KCrSeS [R3m], S on Cr's site, in the growth that favours it most by ML-r²SCAN+rVV10 with HSE06 band edges (remark: further charges may be stable) => defect formation energy at the valence band maximum (q = -1) 3.82 eV
Cu2CdSnSe2S2 [C2], Al on Sn's site, in the growth that favours it most by ML-r²SCAN with HSE06 band edges (remark: further charges may be stable) => defect formation energy at the valence band maximum (q = -1) 1.06 eV
Ru2Ge3 [Pbcn], In on Ge's site, in the growth that favours it most by ML-r²SCAN with HSE06 band edges (remark: further charges may be stable) => defect formation energy at the valence band maximum (q = -1) 0.79 eV
ordered CdTe0.25Se0.75 [P-43m, no. 215], substitutional Cu impurity at the Cd site, in the growth that favours it most by ML-r²SCAN+rVV10 with HSE06 band edges (remark: further charges may be stable) => defect formation energy at the valence band maximum (q = -1) 1.50 eV
Al2Ge2O7 [C2/c, no. 15], H interstitial, in the growth that favours it most by ML-r²SCAN with HSE06 band edges (remark: further charges may be stable) => defect formation energy at the valence band maximum (q = -1) 6.35 eV
LaTaO4 [P21/c], Ti on Ta's site, in the growth that favours it most by ML-r²SCAN with HSE06 band edges (remark: further charges may be stable) => defect formation energy at the valence band maximum (q = -1) 2.76 eV
CuGaS2 (copper gallium disulfide) [I-42d, no. 122], antisite S on the Ga sublattice, in the growth that favours it most by ML-r²SCAN with HSE06 band edges (remark: further charges may be stable) => defect formation energy at the valence band maximum (q = -1) 3.17 eV
Ag2BeSnSe4 [I-4, no. 82], vacant Ag site, in the growth that favours it most by ML-r²SCAN with HSE06 band edges (remark: further charges may be stable) => defect formation energy at the valence band maximum (q = -1) 0.96 eV
Sr2InTaO6 [C2/m, no. 12], substitutional Ni impurity at the Sr site, in the growth that favours it most by ML-r²SCAN with HSE06 band edges (remark: further charges may be stable) => defect formation energy at the valence band maximum (q = -1) 5.48 eV
LiNbO3-type magnesium metastannate, antisite Sn on the Mg sublattice, in the growth that favours it most by ML-r²SCAN with HSE06 band edges (remark: further charges may be stable) => defect formation energy at the valence band maximum (q = -1) 6.42 eV
Bi2MgSe4 [Fd-3m], interstitial H, in the growth that favours it most by ML-r²SCAN+rVV10 with HSE06 band edges (remark: further charges may be stable) => defect formation energy at the valence band maximum (q = -1) 2.99 eV
SrLaCd2TePSe2 [P1], Ca on La's site, in the growth that favours it most by ML-r²SCAN+rVV10 with HSE06 band edges (remark: further charges may be stable) => defect formation energy at the valence band maximum (q = -1) 1.22 eV